A fitted model's guesses for possibly hypothetical materials (not simulated directly)

With ML-r2SCAN with HSE06's shift, we obtain for amorphous 78SiO2·12.2Al2O3·5.5B2O3·4.3La2O3 (remark: a learned potential made the glass; this method failed a lab check) an estimated band gap energy by the Tauc method of 6.76 eV.
With ML-DFT-r2SCAN, we obtain for ordered LuI2.5Cl0.5 (Pnc2) an incompressibility of 8.0 GPa.
Calculations on Ni12Mn4Ge10BAs5 (P1) with ML-r2SCAN-L yield an estimated band gap Eg of 0.00 eV.
With ML-r2SCAN with HSE06 band edges, we obtain for S incorporated on the F sublattice (S_F) in L-Mg2NF (remark: further charges may be stable) a transition level ε(0/−1) measured from the VBM of 1.17 eV.
With ML-r2SCAN+rVV10, we obtain for the (01-16) surface of Ba6Tl2YO9 (P-3m1) a surface energy of 0.63 J/m².
With ML-DFT-r2SCAN, we obtain for GdAcO3 (Amm2) a static k value of 24.3.
Calculations on amorphous In52Pd32Si16 oxide with ML-r2SCAN+rVV10 (remark: a learned potential made the glass) yield a density ρ of 5.95 g/cm^3.
Calculations on Er6Ti3Ga4Ni3S24 (Pbcn) with ML-DFT-r2SCAN yield a modulus of rigidity of 40.1 GPa.
Calculations on KBa3AcUO9 (C2/c) with ML-DFT-r2SCAN yield a formation energy per atom of -2.99 eV/atom.
Calculations on AgBiPtS3 (P2_12_12_1) with ML-DFT-r2SCAN (remark: without LO-TO splitting) yield a highest Γ-point phonon frequency of 367 cm^-1.
With ML-DFT-r2SCAN, we obtain for Nb5As3B (P63/mcm) an estimated band gap Eg of 0.00 eV.
With ML-r2SCAN with HSE06's shift, we obtain for amorphous Cu70Al30 oxide (remark: a learned potential made the glass; this method failed a lab check) an estimated band gap energy by the Tauc method of 3.43 eV.
With ML-DFT-r2SCAN, we obtain for MoSiCo2 (P4/mmm) a modulus of rigidity of 147 GPa.
With ML-DFT-r2SCAN, we obtain for Mn5Fe4Zn (P4/mmm) an estimated band gap Eg of 0.00 eV.
With ML-r2SCAN with HSE06's shift, we obtain for amorphous Ta67Nb20Bi13 oxide (remark: a learned potential made the glass; this method failed a lab check) an estimated band gap energy by the Tauc method of 4.31 eV.
Calculations on Ti incorporated on the Al sublattice (Ti_Al) in In2AlP3 (I-4m2) with an ML model of the study of a defect (r2SCAN, against HSE06's band edges, with one trapped carrier's self-interaction removed) (remark: further charges may be stable) yield an E_form (mid-gap Fermi level, growth conditions favoring the defect) of 1.53 eV.
Calculations on Sr incorporated on the Rb sublattice (Sr_Rb) in RbLiLaNbO5 (P4/nmm) (in the growth limit that most favours this defect) with ML-r2SCAN with HSE06 band edges (remark: further charges may be stable) yield a formation energy with the Fermi level at midgap of -1.00 eV.
With ML-r2SCAN+rVV10 with HSE06 band edges, we obtain for the Dy self-interstitial (Dy_i) in Ca2Dy2Te5 (P-3m1) (in the growth limit that most favours this defect) (remark: further charges may be stable) a formation energy with the Fermi level at midgap of 0.49 eV.
Calculations on Sb on diamond(111) with ML-r2SCAN with HSE06 band edges (remark: this method failed a lab check) yield a barrier height ΦBn of 3.98 eV.
Calculations on Zn0.4375Cd0.5625Se/In0.5Ga0.5P0.75Sb0.25 on Zn0.375Cd0.625Se(001) with ML-HSE06 with spin–orbit coupling (remark: this method failed a lab check) yield a VBO (Zn0.4375Cd0.5625Se relative to In0.5Ga0.5P0.75Sb0.25) of -0.91 eV.
Calculations on In0.75Ga0.25As0.8125Sb0.1875/In0.125Ga0.875Sb on InP(001) with ML-HSE06 with spin–orbit coupling (remark: this method failed a lab check) yield a CBO (In0.125Ga0.875Sb relative to In0.75Ga0.25As0.8125Sb0.1875) of 0.84 eV.
With ML-r2SCAN+rVV10 with HSE06 band edges, we obtain for O incorporated on the Br sublattice (O_Br) in β-ZrNBr (remark: further charges may be stable) a transition level ε(0/−1) measured from the VBM of 0.16 eV.
With ML-r2SCAN with HSE06's shift, we obtain for amorphous Sb53Ta20La20Zr7 oxynitride with 40% N (remark: a learned potential made the glass; this method failed a lab check) an estimated band gap energy by the Tauc method of 2.96 eV.
With ML-r2SCAN+rVV10, we obtain for the HgAl4O3(100) surface (P-43m) a surface energy of 0.89 J/m².
With ML-r2SCAN+rVV10, we obtain for Th7Cu5Te14S4 (P-6c2) (T/K = 300) a kL (no isotope scattering) of 1.09 W/(m·K).
With ML-DFT-HSE06, we obtain for Cs4Tb4Zn4Se9S3 (P2/m) an ε_inf of 5.06.
With ML-DFT-r2SCAN, we obtain for CaZnSi2P4 (I-4) a static k value of 14.9.
Calculations on a Sc contact to AlGaN2(000-1) with ML-DFT-r2SCAN yield an interfacial energy of -4.10 J/m².
With ML-r2SCAN+rVV10, we obtain for a film of Ag(001) on rutile-type SiO2(110) (remark: this method failed a lab check) a work of separation W_sep of 0.76 J/m².
Calculations on Sn incorporated on the In sublattice (Sn_In) in ordered AgIn0.5Al0.5Te2 (I-4) with ML-r2SCAN+rVV10 with HSE06 band edges (remark: further charges may be stable) yield a transition level ε(+1/0) measured from the VBM of 0.93 eV.
Calculations on V2Pt3Se8 (Pbam) with ML-DD-RSH-CAM with spin-orbit coupling yield an estimated band gap Eg of 0.97 eV.
Calculations on FrCs2Ag3As2 (R-3m) with ML-r2SCAN+rVV10 yield a hole effective mass of 0.86 m₀.